Surrogate-model predictions

Compound  Functional  Remark  Work of separation [J/m2]
Ni3Si (111) grown on Cr2AlC (0001)  ML-r2SCAN+rVV10  -  5.19
Ti3InN (111) grown on Zn (0001)  ML-r2SCAN+rVV10  -  2.41
Cu(001) on W-ended WC(0001) (tungsten carbide structure)  ML-r2SCAN+rVV10  this method has passed no lab check, and failed one on pairs that react  4.48
P63/mmc GaS(0001) on Fm-3m Mg2Sn(111)  ML-r2SCAN+rVV10  -  0.36
Re (0001) grown on CuInTe2 (110)  ML-r2SCAN+rVV10  this method failed a lab check: work of separation  2.06
Y2C (10-14) grown on TiO (201)  ML-r2SCAN+rVV10  -  2.05
Fd-3m HfMo2(110) on Pnma HfSi(110)  ML-r2SCAN+rVV10  -  4.61
HfRu (110) grown on TaSi2 (10-10)  ML-r2SCAN+rVV10  -  4.54
GdSb (100) grown on PrBr3 (11-20)  ML-r2SCAN+rVV10  this method failed a lab check: work of separation  0.47
CdCl2 (0001) grown on Sb2Te3 (0001)  ML-r2SCAN+rVV10  -  0.21
IrSi (101) grown on NbP (001)  ML-r2SCAN+rVV10  -  4.23
I4/mmm Sm2O2Te(103) on P-3m1 CaMg2As2(10-11)  ML-r2SCAN+rVV10  -  0.89